Within ML-r2SCAN+rVV10, Cs<sub>3</sub>Nd<sub>3</sub>Mg<sub>3</sub>Ga<sub>2</sub>Te<sub>10</sub> (space group #8) (temperature: 300) is found to have a mean lattice thermal conductivity with one isotope of each element at 300 K by the Boltzmann equation in r2SCAN of 0.5 W/(m K).
Within ML-r2SCAN+rVV10, ordered Mg<sub>0.5</sub>Hg<sub>0.5</sub>O (space group #8) (at T = 300 K) is found to have an isotopically pure lattice thermal conductivity of 13 W/(m K).
NiAlSe<sub>2</sub> (space group #15) (temperature: 300) was studied in ML-r2SCAN+rVV10, where its mean lattice thermal conductivity with one isotope of each element at 300 K by the Boltzmann equation in r2SCAN equals 2.2 W/(m K).
Within ML-r2SCAN+U, SrMgCoF<sub>6</sub> (space group #163) (at T = 300 K) is found to have an isotopically pure lattice thermal conductivity of 4 W/(m K).
Y<sub>4</sub>Te<sub>3</sub>Se<sub>2</sub>S<sub>2</sub> (space group #12) (at T = 300 K) was studied in ML-r2SCAN+rVV10, where its isotopically pure lattice thermal conductivity equals 2.6 W/(m K).
Within ML-DFT-r2SCAN, Li<sub>4</sub>Gd<sub>3</sub>Nb<sub>3</sub>Te<sub>12</sub>O<sub>2</sub> (space group #15) (at T = 300 K) is found to have an isotopically pure lattice thermal conductivity of 0.9 W/(m K).
Within ML-r2SCAN+rVV10, SrPb<sub>2</sub>TeSe<sub>2</sub> (space group #164) (temperature: 300) is found to have a mean lattice thermal conductivity with one isotope of each element at 300 K by the Boltzmann equation in r2SCAN of 1.1 W/(m K).
Within ML-r2SCAN+rVV10, Fr3Sc2Br9 (space group R-3c) (at 300 K) is found to have an isotopically pure lattice thermal conductivity of 0.4 W/(m K).